crystal	space group	system	theory	remark	result
Y₇Sc₂Tl₇Cu₇Te₂₄	Cmcm, no. 63	-	ML-r2SCAN+rVV10	-	bulk modulus 39.5 GPa
PoHfO₄	Pnma, no. 62	-	ML-HSE06 hybrid DFT	-	electronic permittivity 5.20
SrHg₂As₂	P3̄m1, no. 164	(0001) facet	ML-r2SCAN+rVV10	-	surface energy 0.44 J/m2
LaRhS₂	Cc, no. 9	-	ML-r2SCAN meta-GGA	-	plasma frequency 0.56 eV
β-Al1.25Ga0.75O3/β-Al1.5In0.25Ga0.25O3 on β-Al1.5Ga0.5O3(010)	-	-	an ML model of a dielectric-dependent hybrid + SOC	this method failed a lab check	hole barrier from the first layer into the second 0.12 eV
amorphous Mg77Al23 oxide	-	-	ML-r2SCAN meta-GGA	a learned potential made the glass	static dielectric constant 9.6
Tm₂CrSbSe₃S₃	Imm2, no. 44	P substitutional on Cr	ML-HSE06 hybrid DFT	further charges may be stable; 4f levels left out	transition level above valence band (0/-1) 1.23 eV
perovskite LaRhO₃	-	N substitutional on O	ML-HSE06 hybrid DFT	further charges may be stable	transition level above valence band (+1/0) 0.39 eV
junction between AlAs and Ga₀.₄₃₇₅In₀.₅₆₂₅As, coherently strained to (001)-oriented GaAs₀.₃₅₇Sb₀.₆₄₃	-	-	ML-HSE06 + SOC	this method failed a lab check	hole barrier from the first layer into the second -0.37 eV
cubic BaF₂(111)/bcc W(100) junction	-	-	ML-r2SCAN+rVV10	this method failed a lab check	work of separation 1.13 J/m²
LiAlSe₂	I4̄2d, no. 122	-	ML-r2SCAN meta-GGA	-	electronic permittivity by r2SCAN 4.59
FeScIn₂O₆	R3, no. 146	-	ML-PBEsol+U	-	electronic permittivity 5.46